{"formula": "silicon aluminum yttrium oxynitride glass (Si0.45Al0.42Y0.13O1.599N0.084)", "xc": "ML-r2SCAN meta-GGA", "remark": "a learned potential made the glass", "formation energy [eV/atom]": -3.0}
{"formula": "amorphous As35Mg35Ti30 oxide", "xc": "ML-r2SCAN meta-GGA", "remark": "a learned potential made the glass", "formation energy [eV/atom]": -2.6}
{"formula": "silicon magnesium oxynitride glass (Si0.82Mg0.18O1.149N0.447)", "xc": "ML-r2SCAN meta-GGA", "remark": "a learned potential made the glass", "formation energy [eV/atom]": -2.3}
{"formula": "yttrium silicon titanium oxynitride glass (Y0.48Si0.46Ti0.06O1.533N0.152)", "xc": "ML-r2SCAN meta-GGA", "remark": "a learned potential made the glass", "formation energy [eV/atom]": -3.2}
{"formula": "O0.64Ge0.22Te0.08Sb0.06 glass", "xc": "ML-r2SCAN+D3", "remark": "a learned potential made the glass", "formation energy [eV/atom]": -1.8}
{"formula": "Te0.71Si0.19Ge0.1 glass", "xc": "ML-r2SCAN+D3", "remark": "a learned potential made the glass", "formation energy [eV/atom]": 0.1}
{"formula": "amorphous La53Sb47 oxide", "xc": "ML-r2SCAN meta-GGA", "remark": "a learned potential made the glass", "formation energy [eV/atom]": -2.7}
{"formula": "S0.37As0.35Sb0.14Se0.14 glass", "xc": "ML-r2SCAN+D3", "remark": "a learned potential made the glass", "formation energy [eV/atom]": -0.1}